## TiN (001)/TiC (110) interface
ML-r2SCAN+rVV10 results
remark: this method failed a lab check
work of separation: 3.07 J/m²

## CuCo4GaSe8 (F-43m), Se vacancy
ML-r2SCAN with HSE06 band edges results
remark: further charges may be stable
transition level above valence band (0/-1): 0.82 eV

## BaSiF<sub>6</sub> (R-3m), vacancy on the F sublattice (V<sub>F</sub>)
ML-r2SCAN with HSE06 band edges results
remark: further charges may be stable
transition level above valence band (+1/0): 6.91 eV

## Sr<sub>2</sub>GaPaO<sub>6</sub> (strontium gallium protactinium oxide) (P2<sub>1</sub>/c)
ML-r2SCAN results
shear modulus: 64 GPa

## amorphous SiO<sub>2</sub>–HfO<sub>2</sub> dielectric stack incorporating a layer of Ag–W–O with cation fractions of 50% Ag and 50% W
ML-r2SCAN results
remark: a learned potential made the glass; this method failed a lab check; the HfO2 is largely crystalline
threshold shift: -0.679 V

## intermetallic Rh<sub>2</sub>FeGa (Fm-3m)
ML-r2SCAN results
mean linear thermal expansion at 300 K: 9.7 ppm/K

## NbZn<sub>3</sub>/diamond (110) Schottky contact
ML-r2SCAN with HSE06 band edges results
remark: this method failed a lab check
electron barrier: 4.22 eV

## CsAsP2O7(30-1) (C2, No. 5), from the bulk band edges
ML-r2SCAN results
ionization potential: 7.45 eV